Estimated by a model fitted to DFT

{"compound": "orthorhombic SiS2 (010) on top of tetragonal BaWO4 (001)", "method": "ML-estimated r²SCAN+rVV10", "ideal work of separation (W_sep) [J/m²]": 0.35}
{"compound": "tetragonal YSi2 (001) on top of trigonal SrZn2P2 (10-11)", "method": "ML-estimated r²SCAN+rVV10", "remark": "this method failed a lab check: work of separation", "ideal work of separation (W_sep) [J/m²]": 0.88}
{"compound": "C2/m TaSb2(001) on Fd-3m YNi2(100)", "method": "ML-estimated r²SCAN+rVV10", "ideal work of separation (W_sep) [J/m²]": 2.98}
{"compound": "cubic ErSb (100) on top of tetragonal CuAl2 (211)", "method": "ML-estimated r²SCAN+rVV10", "ideal work of separation (W_sep) [J/m²]": 1.43}
{"compound": "Pnma SrCO3(101) on Pca21 HfO2(100)", "method": "ML-estimated r²SCAN+rVV10", "ideal work of separation (W_sep) [J/m²]": 1.2}
{"compound": "cubic Mo3Ga (110) on top of rhombohedral GaGeTe (0001)", "method": "ML-estimated r²SCAN+rVV10", "remark": "this method failed a lab check: work of separation", "ideal work of separation (W_sep) [J/m²]": 1.59}
{"compound": "Os (0001)/Ta-terminated 211 MAX-structured Ta2AlC (0001)", "method": "ML-estimated r²SCAN+rVV10", "remark": "this method has passed no lab check, and failed one on pairs that react", "separation work [J/m²]": 6.06}
{"compound": "cubic NdMg2 (110) on top of rhombohedral NiCl2 (0001)", "method": "ML-estimated r²SCAN+rVV10", "remark": "this method failed a lab check: work of separation", "ideal work of separation (W_sep) [J/m²]": 0.86}
{"compound": "cubic Mg2Si (111) on top of cubic GaAs (111)A", "method": "ML-estimated r²SCAN+rVV10", "ideal work of separation (W_sep) [J/m²]": 1.13}
{"compound": "hexagonal Pd2Si (0001) on top of cubic Nb3Sn (111)", "method": "ML-estimated r²SCAN+rVV10", "ideal work of separation (W_sep) [J/m²]": 3.8}
{"compound": "Cmcm Zr3AlN(021) on F-43m InP(110)", "method": "ML-estimated r²SCAN+rVV10", "remark": "this method failed a lab check: work of separation", "ideal work of separation (W_sep) [J/m²]": 2.52}
{"compound": "P4/nmm PaAs2(001) on R-3 Pd20Te7(01-12)", "method": "ML-estimated r²SCAN+rVV10", "ideal work of separation (W_sep) [J/m²]": 1.78}